Surrogate-model predictions

[surrogate r2SCAN+rVV10] Al₂O₃(100) (C2/m) with a Th(100) (Fm3̄m) overlayer (remark: this method failed a lab check: work of separation): work of separation = 0.68 J/m²
[surrogate r2SCAN+rVV10] BaAg₅(101̄0) (P6/mmm) with a SrSn₂As₂(0001) (R3̄m) overlayer: work of separation = 0.89 J/m²
[surrogate r2SCAN+rVV10] Ti₅Si₄(100) (P4₁2₁2) with a Mo₂C(101) (Pbcn) overlayer: work of separation = 4.53 J/m²
[surrogate r2SCAN+rVV10] InGaO₃(0001) (P6₃/mmc) with a BaAg₅(101̄0) (P6/mmm) overlayer (remark: this method failed a lab check: work of separation): work of separation = 1.71 J/m²